Estimates from a network trained on simulations (not calculations).

Task: estimate the ML-HSE06 result for the (211) face of K2AgI3 in Pnma (from the bulk band edges).
Answer: ionization energy 5.93 eV

Task: estimate the ML-r2SCAN result for the (001) surface of BaPaF7 in P21/m (from the bulk band edges).
Answer: ionization energy 9.42 eV

Q: What does ML-HSE06 give for the (10-10) face of CsNdS2 in P63/mmc (from the bulk band edges) (remark: 4f levels left out)?
A: The ionization energy is 4.98 eV.

Q: What does ML-r2SCAN give for the (210) face of Ho2SiO5 in Pca21 (from the bulk band edges) (remark: 4f levels left out)?
A: The ionization energy is 6.92 eV.

Task: estimate the ML-HSE06 result for the (51-1) face of Ag2HfZr2H14 in C2/m (from the bulk band edges).
Answer: ionization energy 5.95 eV

Task: estimate the ML-HSE06 result for the (011) surface of Ga(TeO3)(OH) in P1 (from the bulk band edges).
Answer: ionization energy 7.74 eV

Task: estimate the ML-r2SCAN result for the (10-14) face of Na4PaTa2MnF22 in R3m (from the bulk band edges).
Answer: ionization energy 7.81 eV

Q: What does ML-r²SCAN+rVV10 give for the (10-2) face of GdGa3Rh2Se9 in P-1 (from the bulk band edges)?
A: The ionization energy is 5.56 eV.

Q: What does ML-HSE06 give for the (110) surface of DyCuO3 in Pnma (from the bulk band edges) (remark: 4f levels left out)?
A: The ionization energy is 7.42 eV.

Q: What does ML-HSE06 give for the (01-12) face of SrWF6 in R-3 (from the bulk band edges)?
A: The ionization energy is 6.26 eV.

Q: What does ML-r2SCAN give for the (101) face of GeP8C3S24 in P2 (from the bulk band edges)?
A: The ionization energy is 6.30 eV.

Task: estimate the ML-HSE06 result for the (10-1) face of K8PaZn3H7F12 in C2/c (from the bulk band edges).
Answer: ionization energy 5.31 eV

Q: What does ML-HSE06 give for the (01-11) face of ScGa2F9 in P-3m1 (from the bulk band edges)?
A: The ionization energy is 12.06 eV.

Task: estimate the ML-r²SCAN+rVV10 result for the (100) surface of LiCa7Ga14BiS30 in P21/c (from the bulk band edges).
Answer: ionization energy 5.97 eV

Q: What does ML-HSE06 give for the (041) face of GeSeS3 in Cmcm (from the bulk band edges)?
A: The ionization energy is 5.94 eV.

Task: estimate the ML-HSE06 result for the (101) face of chalcopyrite-ordered GaSb0.5As0.5 (from the bulk band edges).
Answer: ionization energy 4.83 eV

Task: estimate the ML-r2SCAN result for the (10-10) surface of LiSrPO4 in P61 (from the bulk band edges).
Answer: ionization energy 6.20 eV

Task: estimate the ML-r²SCAN+U result for the (111) face of SP2O7 in P21/c (from the bulk band edges).
Answer: ionization energy 9.38 eV

Task: estimate the ML-HSE06 result for the (105) face of CaBiO2At in I4mm (from the bulk band edges).
Answer: ionization energy 5.48 eV

Task: estimate the ML-r²SCAN+U result for the (11-23) surface of BaMnO3 in R-3m (from the bulk band edges).
Answer: ionization energy 5.87 eV

Task: estimate the ML-r²SCAN+rVV10 result for the (011) face of BaAl2Sb2 in Pnma (from the bulk band edges).
Answer: ionization energy 3.54 eV

Q: What does ML-HSE06 give for the (100) face of Y5CrAgSeS8 in Pmma (from the bulk band edges)?
A: The ionization energy is 5.01 eV.

Task: estimate the ML-r2SCAN result for the (101) face of La2AlWN5 in P-1 (from the bulk band edges).
Answer: ionization energy 4.01 eV

Q: What does ML-HSE06 give for the (10-2) face of MgBS2 in P21 (from the bulk band edges)?
A: The ionization energy is 5.97 eV.